ML-r²SCAN, quasi-harmonic to first order gives disodium metasilicate (space group P-1) a direction-averaged linear expansion coefficient α_L(300 K) computed with the r2SCAN functional of 19 ×10⁻⁶ K⁻¹.

ML-r²SCAN with HSE06 band edges gives a Li-for-Sr substitution (Li(Sr)) in Ga2Mg2SrN4 (space group P4/m) (remark: further charges may be stable) a charge-state transition level (-/0) referenced to the VBM of 0.4 eV.

ML-HSE06 predicts that Si on N's site in Sn3N4 (space group Fd-3m) (remark: further charges may be stable) has a charge-state transition level (0/+) referenced to the VBM of 1.6 eV.

ML-r²SCAN+rVV10 with HSE06 band edges gives rhombohedral Ti2O3(0001) deposited on orthorhombic antiperovskite Ba3GeO(010) (remark: this method failed a lab check) a Schottky barrier height for electrons of 0.6 eV.

ML-r2SCAN gives Ga2Be3ScN5 (space group Pmmm) an isotopically pure average lattice thermal conductivity at room temperature (r2SCAN, BTE) of 17 W/(m·K).

ML-r2SCAN gives Pt14Sn3Ni14HfY2 (space group P3m1) a formation energy of -0.4 eV/atom.

ML-r2SCAN gives GaPtAg2Sc4 (space group R-3m) a formation energy of -0.7 eV/atom.

ML-r2SCAN predicts that Zn0.47Sn0.33Mg0.2O1.33 glass (remark: a learned potential made the glass) has a static dielectric constant of 14.

ML-r2SCAN gives Re4Mo3V2Ti (11-23) (space group R-3m) a WF of 4.2 eV.

ML-r2SCAN predicts that Sn2MoTi3 (01-12) (space group P-3m1) has a surface energy per unit area of 1.6 J m⁻².

ML-r2SCAN predicts that amorphous Nb62Ti38 oxide (remark: a learned potential made the glass) has a static dielectric constant of 27.

ML-r2SCAN predicts that Ni with La in solid solution (550 K) has a Gibbs free energy of grain boundary segregation of -2.2 eV.